Estimated by a model fitted to DFT

Fe on Hf's site next to interstitial Be in HfO2 (space group Pca21) was studied in surrogate HSE06, where its binding energy (positive if they attract) (Fe_Hf(-2) + Be_i(0) → Fe_Hf–Be_i(-2)) equals 0.55 eV.
Ca on Si's site next to a vacancy of O in alpha-quartz SiO2 (space group P3221) was studied in surrogate HSE06, where its binding energy (positive if they attract) (Ca_Si(-2) + v_O(0) → Ca_Si–v_O(-2)) equals 0.92 eV.
Within ML-HSE06, the Sn-F pair (Sn_{C}–F_{C}) in cubic diamond (C) is found to have a binding energy (positive if they attract) (F_C(-2) + Sn_C(0) → F_C–Sn_C(-2)) of 5.1 eV.
Within ML-HSE06, the C-Zr pair (C_{i}–Zr_{B}) in cubic BAs (space group F-43m, #216) is found to have a binding energy (positive if they attract) (Fermi level at the valence band's top) of 0.22 eV.
Within ML-predicted HSE06, the Mn-Fe pair (Mn_{i}–Fe_{i}) in diamond cubic Si is found to have a binding energy (positive if they attract) (Fe_i(0) + Mn_i(+1) → Fe_i–Mn_i(+1)) of 0.63 eV.
Within ML-predicted HSE06, the Mn-Y pair (Mn_{i}–Y_{Al}) in α-Al2O3 (space group R-3c, #167) is found to have a binding energy (positive if they attract) (Y_Al(0) + Mn_i(+3) → Y_Al–Mn_i(+3)) of 0.3 eV.
Within ML-HSE06, In on Zr's site next to Ti on Zr's site in monoclinic ZrO2 (space group P21/c) is found to have a binding energy (positive if they attract) (between neutral defects) of 0.22 eV.
Within surrogate HSE06, the F-N pair (F_{i}–N_{O}) in alpha-SnO is found to have a binding energy (positive if they attract) (N_O(-1) + F_i(-1) → N_O–F_i(-2)) of -0.08 eV.
The Ca-Be pair (Ca_{Ga}–Be_{Ga}) in zinc-blende GaAs was studied in ML-estimated HSE06, where its binding energy (positive if they attract) (Fermi level at the valence band's top) equals 0.1 eV.
Within ML-estimated HSE06, vanadium at the Ge position paired with Sn at the Ge position in zinc-blende Si0.5Ge0.5 (alloy with ordered site occupancy) is found to have a binding energy (positive if they attract) (Sn_Ge(0) + vanadium_Ge(+1) → Sn_Ge–vanadium_Ge(+1)) of 0.09 eV.
B on N's site next to interstitial F in h-BN (space group P63/mmc) was studied in ML-estimated HSE06, where its binding energy (positive if they attract) (B_N(-2) + F_i(-1) → B_N–F_i(-3)) equals -0.66 eV.
Within ML-estimated HSE06, the Sr-Na pair (Sr_{Si}–Na_{Si}) in β-Si3N4 (space group P6_3/m, #176) is found to have a binding energy (positive if they attract) (Na_Si(-2) + Sr_Si(-2) → Na_Si–Sr_Si(-4)) of -0.67 eV.
Within ML-predicted HSE06, the La-Al pair (La_{Zn}–Al_{In}) in InGaZnO4 (space group P2/m, #10) (alloy with ordered site occupancy) is found to have a binding energy (positive if they attract) (Fermi level at the valence band's top) of 0.16 eV.
The Cl-P pair (Cl_{i}–P_{Ga}) in hexagonal GaN was studied in ML-HSE06, where its binding energy (positive if they attract) (P_Ga(+2) + Cl_i(0) → P_Ga–Cl_i(+2)) equals 0.46 eV.
The Ni-Zn pair (Ni_{i}–Zn_{In}) in c-In2O3 was studied in ML-HSE06, where its binding energy (positive if they attract) (Zn_In(-1) + Ni_i(+2) → Zn_In–Ni_i(+1)) equals 1.54 eV.
Within ML-HSE06, the Zr-Ba pair (Zr_{Ga}–Ba_{Ga}) in beta-Ga2O3 (space group C2/m, #12) is found to have a binding energy (positive if they attract) (Fermi level at the host's own trapped hole's level) of -0.04 eV.